Surrogate-model predictions

Within ML-predicted r2SCAN+rVV10, Ba (110) on a HfSi2 (111) substrate (remark: this method has passed no lab check, and failed one on pairs that react) is found to have a work of separation of 1.89 J/m².